# A fitted model's guesses (not first-principles results)

## amorphous Ge oxynitride with 17% N
ML-r2SCAN results
remark: a learned potential made the glass
estimated E_g including tail states: 2.80 eV

## amorphous ZrO2/largely disordered Ta3Sr interface, with 7 O/nm² at the interface
ML-r2SCAN results
remark: a learned potential made the glass; this method failed a lab check
effective workfunction Φ_eff: 3.46 eV